The (1 1 1) face of YMn2O5 (space group Pmmn) (from the bulk band edges) was studied in ML-HSE06 hybrid DFT, where its ionisation energy equals 6.69 eV.

Within ML-HSE06 hybrid DFT, the (1 0 2) face of Pb2Cu3VS6 (space group P21) (from the bulk band edges) is found to have an ionisation energy of 5.74 eV.

The (0 0 1) face of CsRbPbSi (space group I41/a) (from the bulk band edges) was studied in ML-r2SCAN meta-GGA, where its ionisation energy equals 2.10 eV.

The (1 0 2) face of SrLa4MgPtO9 (space group I-42d) (from the bulk band edges) was studied in ML-HSE06 hybrid DFT, where its ionisation energy equals 4.65 eV.